At the ML-r2SCAN level, a-Zr0.59Zn0.41O1.06N0.353 (remark: a learned potential made the glass) shows a static relative permittivity ε_r of 23.0.
At the ML-r2SCAN level, amorphous 83Al2O3·17Y2O3 (remark: a learned potential made the glass) shows a static relative permittivity ε_r of 10.2.
According to ML-r2SCAN, amorphous W60Fe40 at 2.586 g/cm³ (remark: a learned potential made the glass) has a static relative permittivity ε_r of 17.4.
At the ML-r2SCAN level, amorphous Al75Zr15Co10 oxide (remark: a learned potential made the glass) shows a static relative permittivity ε_r of 11.2.
According to ML-r2SCAN, amorphous P56Mg24Si20 oxynitride with 26% N (remark: a learned potential made the glass) has a static relative permittivity ε_r of 6.21.
At the ML-r2SCAN level, a-Ag17Ge23S60 (remark: a learned potential made the glass) shows a static relative permittivity ε_r of 10.8.
At the ML-r2SCAN level, amorphous 40MgO·32ZrO2·16PbO·12SiO2 (remark: a learned potential made the glass) shows a static relative permittivity ε_r of 16.1.
At the ML-r2SCAN level, amorphous 78SiO2·9.8K2O·6.7P2O5·5.5Na2O (remark: a learned potential made the glass) shows a static relative permittivity ε_r of 5.08.
According to ML-r2SCAN, amorphous 85B2O3·15Na2O (remark: a learned potential made the glass) has a static relative permittivity ε_r of 4.60.
At the ML-r2SCAN level, amorphous 50.4Al2O3·42.1SrO·7.5MgO (remark: a learned potential made the glass) shows a static relative permittivity ε_r of 9.6.
At the ML-r2SCAN level, a-B45O40H15 (density 3.210 g/cm³) (remark: a learned potential made the glass) shows a static relative permittivity ε_r of 8.5.
According to ML-r2SCAN, a-Ge54Te22Se24 (remark: a learned potential made the glass) has a static relative permittivity ε_r of 25.9.
According to ML-r2SCAN, amorphous La61Al20Ti19 oxide (remark: a learned potential made the glass) has a static relative permittivity ε_r of 21.8.
According to ML-r2SCAN, a-Ti0.79Al0.21O1.241N0.436 (remark: a learned potential made the glass) has a static relative permittivity ε_r of 28.0.
At the ML-r2SCAN level, a-Ge28As23S49 (remark: a learned potential made the glass) shows a static relative permittivity ε_r of 10.1.
At the ML-r2SCAN level, a-W33Se48S19 (remark: a learned potential made the glass) shows a static relative permittivity ε_r of 12.2.
According to ML-r2SCAN, amorphous Si82Hf18 oxide (remark: a learned potential made the glass) has a static relative permittivity ε_r of 5.13.
According to ML-r2SCAN, amorphous 25.5Ga2O3·16.3In2O3·32.6ZnO·25.5SnO2 (remark: a learned potential made the glass) has a static relative permittivity ε_r of 13.8.
At the ML-r2SCAN level, a-Ti22As7Se61S10 (remark: a learned potential made the glass) shows a static relative permittivity ε_r of 16.1.
At the ML-r2SCAN level, amorphous La67Zr21Hf12 oxide (remark: a learned potential made the glass) shows a static relative permittivity ε_r of 25.3.
At the ML-r2SCAN level, a-As27Se9S64 (remark: a learned potential made the glass) shows a static relative permittivity ε_r of 7.5.
According to ML-r2SCAN, amorphous 45.9Al2O3·37.6La2O3·16.5SrO (remark: a learned potential made the glass) has a static relative permittivity ε_r of 15.8.
At the ML-r2SCAN level, amorphous 49SnO2·34HfO2·17SiO2 (remark: a learned potential made the glass) shows a static relative permittivity ε_r of 13.6.
According to ML-r2SCAN, amorphous 49.5ZrO2·45.3TiO2·5.3Nb2O5 (remark: a learned potential made the glass) has a static relative permittivity ε_r of 26.2.